Surrogate-model predictions for real and hypothetical materials.

When melt-quenched amorphous 41.8In2O3-38.3MgO-19.9SiO2 (mol%) is calculated with ML-r2SCAN with HSE06's shift (remark: a learned potential made the glass; this method failed a lab check), the estimated Tauc-plot optical bandgap is 2.80 eV.

When a dilute Mo impurity in hexagonal Ti [P6_3/mmc] is calculated with ML-r2SCAN, the heat of solution with respect to the pure elemental solute is 0.59 eV.

When monoclinic BaSr3Zr4O12 [Pm] is calculated with ML-r2SCAN, the optical permittivity ε_opt is 4.30.

We ran ML-r2SCAN+rVV10 on Os(0001) in contact with Al-terminated V2AlC(0001) (211 MAX structure) (remark: this method failed a lab check) and found that its W_sep is 4.85 J m-2.

We ran ML-r2SCAN on KLi2YSb2 [P-3m1] and found that its electron effective mass m* is 0.60 mₑ.

When melt-quenched amorphous 47GeO2-26.2WO3-9.3Ga2O3-17.5ZnO (mol%) is calculated with ML-r2SCAN+rVV10 (remark: a learned potential made the glass), the tensile modulus is 49.9 GPa.

When monoclinic Cs5InS4 [P2_1/m] is calculated with ML-r2SCAN+rVV10, the shear modulus is 6.4 GPa.

We ran ML-r2SCAN on orthorhombic MgGaAg6Au2 [Pnma] and found that its shear modulus is 25.1 GPa.

We ran ML-HSE06 on a learned potential's paths on antimony vacancy (V_Sb) diffusion in monoclinic K2SbAs [P2_1/c] (path: the easiest) and found that its activation energy for migration is 0.76 eV.

We ran ML-r2SCAN+rVV10 with HSE06 band edges on Cu(001) in contact with Sn-terminated CaSnO3(010) (orthorhombic perovskite structure) and found that its Schottky barrier height for electrons is 1.37 eV.

We ran ML-r2SCAN+rVV10 on Pb3Cl7 [Pna21] and found that its hole effective mass is 5.3 mₑ.

We ran ML-r2SCAN on tetragonal Eu2CuO4 [P-42_1c] and found that its hole effective mass is 3.2 mₑ.